Surrogate-model predictions

Q: What does ML-predicted r²SCAN+rVV10 give for PtCoO2(01-12) deposited on AgLaOS(001) (remark: this method failed a lab check: work of separation)?
A: The work of separation is 1.13 J/m².

Task: estimate the ML-predicted r²SCAN+rVV10 result for P6/mmm TaB2(0001) on Fm-3m K2Pt(111) (remark: this method failed a lab check: work of separation).
Answer: work of separation 0.95 J/m²

Q: What does ML-predicted r²SCAN+rVV10 give for P6/mmm YB2(10-11) on Pm-3m YAg(111)?
A: The work of separation is 2.13 J/m².

Task: estimate the ML-predicted r²SCAN+rVV10 result for V2C(010) deposited on ScAlN2(110) [wurtzite (10-10)] (remark: this method failed a lab check: work of separation).
Answer: work of separation 3.63 J/m²

Q: What does ML-predicted r²SCAN+rVV10 give for Mo(110) deposited on CoGe2(110)?
A: The work of separation is 4.23 J/m².

Q: What does ML-predicted r²SCAN+rVV10 give for NiSb2(101) deposited on ZrRu(100)?
A: The work of separation is 3.1 J/m².

Task: estimate the ML-predicted r²SCAN+rVV10 result for ZnSnAs2(110) deposited on RbF(100).
Answer: work of separation 0.21 J/m²

Q: What does ML-predicted r²SCAN+rVV10 give for NbRh3(100) deposited on CoGe(001)?
A: The work of separation is 4.48 J/m².

Task: estimate the ML-predicted r²SCAN+rVV10 result for Fe(110) on an Y-ended YB2(0001) (aluminium diboride structure) substrate (remark: this method has passed no lab check, and failed one on pairs that react).
Answer: work of separation 3.24 J/m²

Q: What does ML-predicted r²SCAN+rVV10 give for Ti3AlC(100) deposited on Sr3As4(110) (remark: this method failed a lab check: work of separation)?
A: The work of separation is 2.44 J/m².

Task: estimate the ML-predicted r²SCAN+rVV10 result for trigonal SiO2(10-11) deposited on XeF2(101).
Answer: work of separation 1.44 J/m²

Task: estimate the ML-predicted r²SCAN+rVV10 result for Ni(111) on a Ca-ended CaTiO3(010) (orthorhombic perovskite structure) substrate (remark: this method failed a lab check: a work of adhesion's change between two substrates).
Answer: work of separation 1.19 J/m²

Task: estimate the ML-predicted r²SCAN+rVV10 result for ZrTe(10-11) deposited on TiSi(210).
Answer: work of separation 2.19 J/m²

Task: estimate the ML-predicted r²SCAN+rVV10 result for LaOF(100) deposited on CoCr2O4(110).
Answer: work of separation 1.57 J/m²

Q: What does ML-predicted r²SCAN+rVV10 give for Y2C3(100) deposited on YbHg(100)?
A: The work of separation is 2.2 J/m².

Task: estimate the ML-predicted r²SCAN+rVV10 result for HfGeTe4(010) deposited on Bi2SiO5(100).
Answer: work of separation 0.16 J/m²

Task: estimate the ML-predicted r²SCAN+rVV10 result for RuAl(110) deposited on LaOBr(001) (remark: this method failed a lab check: work of separation).
Answer: work of separation 0.47 J/m²

Task: estimate the ML-predicted r²SCAN+rVV10 result for P63/mmc PdTe(0001) on I4/m Nb4N5(100).
Answer: work of separation 1.9 J/m²

Q: What does ML-predicted r²SCAN+rVV10 give for RbAu(100) deposited on La2O2Se(01-11)?
A: The work of separation is 0.56 J/m².

Task: estimate the ML-predicted r²SCAN+rVV10 result for Ho(0001) deposited on Ta5B6(010).
Answer: work of separation 4.23 J/m²

Q: What does ML-predicted r²SCAN+rVV10 give for V(100) deposited on Ru(0001)?
A: The work of separation is 5.21 J/m².

Task: estimate the ML-predicted r²SCAN+rVV10 result for GaP(110) deposited on SnSb2Te4(0001).
Answer: work of separation 0.28 J/m²

Q: What does ML-predicted r²SCAN+rVV10 give for NbRu(101) deposited on Mo2N(001)?
A: The work of separation is 4.43 J/m².

Q: What does ML-predicted r²SCAN+rVV10 give for P-62m Pd2Si(11-21) on Pm-3m ScAl3(111)?
A: The work of separation is 2.91 J/m².